## tetragonal Hf3 Pd1 in P4/mmm
ML-DFT-r2SCAN results
lowest Drude plasma frequency: 3.62 eV

## monoclinic Bi5 Te6 Y1 in C2/m
ML-r2SCAN+rVV10 results
lowest Drude plasma frequency: 1.85 eV